Approximate values from a learned model (not simulated directly)

Compound; Symmetry; Method; Result
Tl2Ta6VBr18; R-3; ML-r2SCAN+U; phonon free energy Fph(100 K) 15.1 meV per atom
Li2Ni3Zn4; P-3m1; ML-r2SCAN meta-GGA; imaginary part of the dielectric constant due to interband transitions at 1.25 eV 20.0